Surrogate-model predictions for materials that may not exist (not simulated directly).

Calculations on a neutral missing oxygen atom (V_O) in rhombohedral Ge3 In1 La1 O9 (space group R-3, No. 148) (O-rich) with ML-DFT-r2SCAN yield a formation energy of 4.49 eV.
With ML-r²SCAN+rVV10, we obtain for Ga50Si15S35 glass (at.%) (remark: a learned potential made the glass) a formation energy of -0.35 eV/atom.
With ML-r²SCAN+U, we obtain for triclinic Cd2 Cr2 O7 (space group P-1, No. 2) a bulk modulus of 84 GPa.
With ML-r²SCAN+rVV10, we obtain for monoclinic ordered Y2Se2.5S0.5 (space group C2/m, No. 12) (temperature: 300) a mean lattice thermal conductivity with one isotope of each element at 300 K by the Boltzmann equation in r2SCAN of 2.93 W/(m K).
Calculations on monoclinic Hf1 O7 Sb2(110) surface (space group C2/c, No. 15) with ML-DFT-r2SCAN yield an ionization potential of 7.67 eV.
With ML-r²SCAN with HSE06's shift, we obtain for amorphous Hf41Zr24Ti18La17 oxide (remark: a learned potential made the glass; this method failed a lab check) an estimated Tauc gap of 4.50 eV.
Calculations on orthorhombic In1 Mg1 Rh1(010) surface (space group Pmmm, No. 47) with ML-DFT-r2SCAN yield a work function of 3.78 eV.
Calculations on Si0.9375Ge0.0625/Si on Ge(001) with ML-HSE06 with spin–orbit coupling (remark: this method failed a lab check) yield a hole barrier from the first layer into the second of 0.03 eV.